# Approximate values from a learned model for materials that may not exist (not calculations)

Formula & Space group & System & Method & Remark & Result \\
\hline
SrZrO3/BiPr0.25Sc0.75O3 heterostructure, coherently strained to (001)-oriented PrScO3 & - & - & an ML model of a dielectric-dependent hybrid+SOC & this method failed a lab check & valence-band edge of SrZrO3 above that of BiPr0.25Sc0.75O3 -1.33 eV \\
Cs3Ba2NpSe6 & C2/m & - & ML-r2SCAN+rVV10 & without LO-TO splitting & maximum zone-center phonon frequency (no LO-TO splitting) 175 cm⁻¹ \\
Mg0.1875Cd0.125Zn0.6875O/In0.125Al0.875N heterostructure, coherently strained to (0001)-oriented AlN & - & - & ML-HSE06+SOC & this method failed a lab check & conduction-band edge of In0.125Al0.875N above that of Mg0.1875Cd0.125Zn0.6875O 1.08 eV \\
Ba4Ta3O10 & I4/mmm & (001) face & an ML model of the study of adsorption in HSE06 (starting from r2SCAN's structures) & - & hydrogen adsorption energy calculated with the HSE06 hybrid functional -0.38 eV \\
stack of two NiPtTe4 monolayers & - & - & ML-r2SCAN+rVV10 & this method failed a lab check & work of separation W_sep 0.563 J m⁻² \\
osmium disilicide (OsSi2) & C2/m & (10-1) face & ML-DFT-r2SCAN & - & surface formation energy 1.86 J m⁻² \\
amorphous Si26P32Se35S7 & - & - & ML-r2SCAN with HSE06's shift & a learned potential made the glass; this method failed a lab check & predicted Tauc gap energy E_T 2.06 eV \\
stack of two NbF4 monolayers & - & - & ML-r2SCAN+rVV10 & this method failed a lab check & work of separation W_sep 0.428 J m⁻² \\
cubic Si(100)/pyroxene-type BiGaO3(001) stack & - & - & ML-r2SCAN+rVV10 with HSE06 band edges & - & valence-band edge of Si above that of BiGaO3 1.96 eV \\
GaN with an a-AlBO3 overlayer & - & - & ML-r2SCAN with hybrid band edges & a learned potential made the glass; this method failed a lab check & conduction band discontinuity (AlBO3 relative to GaN) 3.80 eV \\
crystalline TiW on amorphous ZrO2 & - & - & ML-DFT-r2SCAN & a learned potential made the glass & unrelaxed work of adhesion 4.10 J m⁻² \\
hexagonal TlInS2(10-12) on top of palmierite-type Ba3P2O8(0001) & - & - & ML-r2SCAN+rVV10 & this method failed a lab check & W_sep 0.42 J m⁻² \\
Pb dissolved in Pt at 400 K & - & - & ML-DFT-r2SCAN & - & free energy change per solute atom on segregation from the bulk to grain boundaries -0.62 eV \\
MgHgAuAlO4 & P2/m & - & ML-DFT-r2SCAN & - & electronic dielectric permittivity ε_el (r2SCAN meta-GGA) 6.59 \\
RbCu2Sb2 & C2/m & - & ML-DFT-r2SCAN & - & formation enthalpy -0.22 eV atom⁻¹ \\
N8H20BNaO4 & P21212 & - & ML-r2SCAN+rVV10 & - & predicted band gap 4.48 eV \\
Nb4Al7Ga6B & Cc & (100) face & ML-RPBE & - & adsorption energy of atomic hydrogen at the GGA-RPBE level -0.22 eV \\
stack of two NbRuSe4 monolayers & - & - & ML-r2SCAN+rVV10 & this method failed a lab check & work of separation W_sep 0.371 J m⁻² \\
MgMn2(AsO4)2 & P1 & - & ML-r2SCAN+U & - & CBM effective mass 0.44 m_e \\
Co2NiSn3Ge4 & I4/mmm & (111) face & ML-DFT-r2SCAN & - & work function 4.42 eV \\
Lu2YSiC & Cmcm & - & ML-DFT-PBEsol & - & formation enthalpy -0.57 eV atom⁻¹ \\
K2TiVSe6S2 & Cmcm & (010) surface, from the bulk band edges & ML-DFT-HSE06 & - & ionisation energy 4.68 eV \\
largely disordered BeRu on amorphous Al2O3 & - & - & ML-DFT-r2SCAN & a learned potential made the glass; this method failed a lab check & effective work function 4.42 eV \\
a-P0.87Ti0.13O1.43N0.67 & - & - & ML-r2SCAN+rVV10 & a learned potential made the glass & mass per unit volume 2.84 g/cc \\
Cu11Fe2O14 & P-1 & (221) face & ML-DFT-r2SCAN & - & ionisation energy 5.32 eV \\
Ba2AlGe3 & Pnma & - & ML-DFT-r2SCAN & - & predicted band gap 0.00 eV \\
fcc Au(110) on top of tetragonal SrSb2O6(100) & - & - & ML-r2SCAN+rVV10 & this method failed a lab check & W_sep 0.90 J m⁻² \\
Al3AsS3 & Pmn21 & - & ML-r2SCAN+rVV10 & without LO-TO splitting & maximum zone-center phonon frequency (no LO-TO splitting) 514 cm⁻¹ \\
LiMgZnF6 & P4_2nm & - & ML-DFT-r2SCAN & without LO-TO splitting & maximum zone-center phonon frequency (no LO-TO splitting) 542 cm⁻¹ \\
ZrNb2Ru3S12 & P4/mmm & - & ML-r2SCAN+rVV10 & - & predicted band gap 0.00 eV \\
Ti4CuN2 & R-3m & neutral N vacancy, N-rich & ML-DFT-r2SCAN & - & formation enthalpy 4.49 eV \\
Zr4Sc8Ti3InRh2 & P1 & - & ML-DFT-r2SCAN & - & formation enthalpy -0.25 eV atom⁻¹ \\